Q: What does ML-r2SCAN give for Ba3 Rb2 Sr8 Te12 (P1, #1)?
A: The mean electron mass is 0.44 m_e.